Crystal & Space group & System & Method & Remark & Result \\
\hline
La5Hf4Tc2N9 & Cmcm & - & ML-r2SCAN meta-GGA & - & N(E$_F$) 0.276 per eV per atom \\
amorphous Al72Sc18Hf10 oxide & - & - & ML-r2SCAN with HSE06's shift & a learned potential made the glass; this method failed a lab check & n(633 nm) 1.803 \\
La3HfIn3SnO12 & C2/c & - & ML-HSE06 hybrid DFT & - & estimated min. direct gap (incl. SOC) 2.81 eV \\
Ba$_2$AgGe$_3$ & C222 & - & ML-r2SCAN meta-GGA & - & atomization energy per atom 3.67 eV atom⁻¹ \\
KZnGa$_3$P$_4$ & P3m1 & P vacancy defect, in the growth regime where the defect forms most readily & ML-r2SCAN with HSE06 band edges & further charges may be stable & defect formation energy at the valence band maximum (q = -1) 2.94 eV \\
TcSb$_3$O$_9$ & Cc & - & ML-r2SCAN+U & - & first moment of the normalized phonon density of states 379 cm⁻¹ \\
MgAlSr$_2$Cl$_6$ & P2$_1$ & - & ML-r2SCAN+rVV10 shifted to the HSE06 gap & - & direct-transition absorption onset at α = 10 × 10⁴ cm⁻¹ 3.40 eV \\
Ti$_2$PdN$_2$ & I4/mmm & - & ML-r2SCAN meta-GGA & - & Re(ε) at 633 nm 1.8 \\
C24H20AlCl4P & I-4, tetragonal & - & ML-r2SCAN+rVV10 & - & estimated direct band gap deformation potential ∂E$_g$,dir/∂ln V 0.99 eV \\
Pd$_5$AlS & P4/mmm & - & ML-r2SCAN meta-GGA & - & volume-normalised absorption cross-section of a small spherical particle in water over 400–700 nm 17.1 μm²/μm³ \\
Mn8BeNiPt6 & Cmcm & - & ML-r2SCAN meta-GGA & - & volume 14.1 A^3/atom \\
YSc$_7$Te$_4$O$_{24}$ & R3 & - & ML-r2SCAN meta-GGA & - & electron density-of-states effective mass 1.10 mₑ \\
Ba$_4$Ca$_2$In$_3$Si$_3$Ge$_8$ & P6/mmm & - & ML-r2SCAN meta-GGA & - & spin-orbit-corrected formation energy per atom -0.49 eV atom⁻¹ \\
In$_2$NiRu & Amm2 & - & ML-r2SCAN meta-GGA & - & absorptive part of the interband relative permittivity at 0.5 eV 52 \\
Rh(111)–anti-CdI2-type Ta$_2$C(01−12) interface & - & - & ML-r2SCAN+rVV10 & this method failed a lab check & W$_{ad}$ (capped at 2γ_metal) 4.79 J/m² \\
KBa$_2$SbS$_5$ & I4/mcm & - & ML-r2SCAN+rVV10 shifted to the HSE06 gap & - & ideal solar cell efficiency for a 0.5 μm thick absorber with direct absorption only 18.5 % \\